# A fitted model's guesses for materials that may not exist

## VNi3Se3S [R3m], (01-15) slab
ML-RPBE results
adsorption energy of CO by RPBE: -0.96 eV

## Tb2Co2Zn [Immm], (001) surface
ML-RPBE results
adsorption energy of H by RPBE: -0.44 eV

## Al5HfC4 [C2/m], (100) slab
an ML model of the study of adsorption in HSE06+D4 (starting from r2SCAN's structures) results
adsorption energy of CO by HSE06+D4: -1.76 eV

## GaBe2AgTe4 [I-42m], (001) slab
an ML model of the study of adsorption in HSE06+D4 (starting from r2SCAN+rVV10's structures) results
adsorption energy of S by HSE06+D4: 0.16 eV

## Ti8ScN11 [P-1], (01-2) slab
ML-BEEF-vdW, on RPBE's structures results
adsorption energy of H by BEEF-vdW: -0.45 eV

## MgBi4Te7 [P-3m1], (10-14) slab
an ML model of the study of adsorption in HSE06 (starting from r2SCAN+rVV10's structures) results
adsorption energy of O by HSE06: 1.22 eV

## Be3MoN4 [Pmn21], (010) surface
an ML model of the study of adsorption in HSE06 (starting from r2SCAN's structures) results
adsorption energy of N by HSE06: 2.39 eV

## Mg2PdRh3 [P4/mmm], (001) slab
ML-r²SCAN results
adsorption energy of CH3 by r2SCAN: 0.36 eV